Estimates, from a fitted model

# ML-estimated melting point [kelvin]; ML-estimated formation enthalpy [eV/atom]
CuIr2Te3.9S0.1: 1200 -0.27
BaClSe3: 880 -1.3
ZrPt2Sn: 1900 -1.0
CaCo5: 1500 -0.02
Br8PbTl6: 620 -0.9
PrBe13: 2000 -0.15
P3Sr5: 1700 -1.1
Br3I: 340 -0.16